Task: estimate the ML-HSE06 + spin-orbit coupling result for the In0.3125Ga0.6875As0.5P0.5/InAlAs (In fraction 0.0625) interface, pseudomorphic on InAs(001) (remark: this method failed a lab check).
Answer: conduction band discontinuity ΔEc (positive if higher in the second layer) 0.5 eV

Task: estimate the ML-DFT-r2SCAN result for a (001)-oriented Rb3Sn4 surface [Immm].
Answer: work function 1.8 eV